Ti<sub>7</sub>NiO<sub>16</sub> (001) (P2<sub>1</sub>/m), from the bulk band edges by ML-HSE06 -> VBM depth below vacuum 8.44 eV
MgAl<sub>2</sub>O<sub>7</sub>Gd<sub>2</sub> (0001) (R-3c), from the bulk band edges by ML-r²SCAN -> VBM depth below vacuum 5.52 eV
RuHf<sub>15</sub>O<sub>32</sub> (011) (P1), from the bulk band edges by ML-r²SCAN -> VBM depth below vacuum 5.36 eV
Li<sub>2</sub>NH<sub>3</sub>Te (11-20) (P3m1), from the bulk band edges by ML-HSE06 -> VBM depth below vacuum 4.82 eV
Ca3Mg2Be4N6 (P21/c), (100) surface, from the bulk band edges by ML-r²SCAN -> VBM depth below vacuum 3.06 eV
GeGa<sub>2</sub>Se<sub>4</sub> (100) (I-4), from the bulk band edges by ML-HSE06 -> VBM depth below vacuum 5.80 eV
ordered SnSe<sub>1.5</sub>S<sub>0.5</sub> (100) (C2), from the bulk band edges by ML-r2SCAN+rVV10 -> VBM depth below vacuum 6.46 eV
Na2In2Te3S (P3m1), (11-20) surface, from the bulk band edges by ML-HSE06 -> VBM depth below vacuum 5.19 eV
Sc<sub>2</sub>PdSrO<sub>6</sub> (100) (P2<sub>1</sub>/c), from the bulk band edges by ML-r²SCAN -> VBM depth below vacuum 4.58 eV
orthorhombic Ti<sub>2</sub>La<sub>2</sub>O<sub>7</sub> (110) (Cmc2<sub>1</sub>), from the bulk band edges by ML-HSE06 -> VBM depth below vacuum 6.73 eV
wurtz-stannite ZnCu<sub>2</sub>GeSe<sub>4</sub> (110), from the bulk band edges by ML-r²SCAN -> VBM depth below vacuum 4.80 eV
K2HfF5 (Pnma), (010) surface, from the bulk band edges by ML-r2SCAN+U -> VBM depth below vacuum 2.35 eV